Machine-learning estimates, not calculations

ML-predicted HSE06 hybrid DFT predicts that Ta on Y's site next to interstitial Cl in cubic Y2O3 (Ia-3) has a pairing energy for Ta_Y^+ + Cl_i^- -> (Ta_Y-Cl_i)^0 (energy cost of separating the pair) of 0.8 eV.
surrogate HSE06 hybrid DFT gives Sb on B's site next to W on B's site in h-BN (P63/mmc) a pairing energy for Fermi energy at mid-gap (energy cost of separating the pair) of 0.83 eV.